Estimates, from a fitted model

For each compound: ML-estimated work function Φ [electronvolts]; ML-estimated Young's modulus [GPa]; ML-estimated Debye temperature Θ_D [kelvin]; ML-estimated heat conductivity [W/(cm K)]; ML-estimated bulk modulus K [GPa]
Fe2H2C: 4.20, 175, 540, 0.10, 120
Hf0.85Zr0.15O2: 4.98, 263, 480, 0.045, 190
TlBi0.64Sb0.36Te2: 4.75, 51, 160, 0.0079, 35
ZrSe0.41S1.59: 5.29, 63, 260, 0.060, 38
SnS0.35Se1.65: 5.24, 48.1, 190, 0.035, 33
MnH5CI3N2 (Amm2, #38): 4.58, 16.7, 160, 0.014, 13
La0.6Ca0.4B6: 2.71, 332, 860, 0.46, 170
SrGe4: 3.84, 72, 270, 0.09, 56